Ag3NbSe4 (P-43m), Ag vacancy, in the growth that favours it most by ML-r²SCAN+rVV10 with HSE06 band edges (remark: further charges may be stable) → formation energy with Fermi level in mid gap 0.10 eV
BeCd3Se4 (Pca21, No. 29), vacancy on the Be sublattice, optimal growth conditions for forming the defect by ML-r²SCAN+rVV10 with HSE06 band edges (remark: further charges may be stable) → formation energy with Fermi level in mid gap 1.31 eV
GaCuTeSe (I212121, No. 24), As at the Te position by an ML model of the study of a defect (r²SCAN+rVV10, against HSE06's band edges) (remark: further charges may be stable) → defect's formation energy in mid-gap, under the growth that favours it 0.20 eV
Al3CoO6 (P-3, No. 147), vacancy on the O sublattice, optimal growth conditions for forming the defect by ML-r²SCAN with HSE06 band edges (remark: further charges may be stable) → formation energy with Fermi level in mid gap 2.97 eV
Bi2P4O13 (C2/c), F on O's site, in the growth that favours it most by ML-r²SCAN with HSE06 band edges (remark: further charges may be stable) → formation energy with Fermi level in mid gap 0.38 eV
ferroelectric orthorhombic zirconia, W at the Zr position by an ML model of the study of a defect (r²SCAN, against HSE06's band edges) (remark: further charges may be stable) → defect's formation energy in mid-gap, under the growth that favours it 0.25 eV
melilite-type MgBa2Ge2O7, Al at the Ge position, optimal growth conditions for forming the defect by ML-r²SCAN with HSE06 band edges (remark: further charges may be stable) → formation energy with Fermi level in mid gap 0.61 eV
Cu8Ca10Te7S7 (P63/mmc, No. 194), vacancy on the Cu sublattice, optimal growth conditions for forming the defect by ML-r²SCAN+rVV10 with HSE06 band edges (remark: further charges may be stable) → formation energy with Fermi level in mid gap -0.42 eV